Surrogate-model predictions

Task: estimate the surrogate r2SCAN+rVV10 result for a film of bcc Mo(100) on half-Heusler TaRuSb(100) (remark: this method failed a lab check: work of separation).
Answer: work of interfacial separation 3.53 J m-2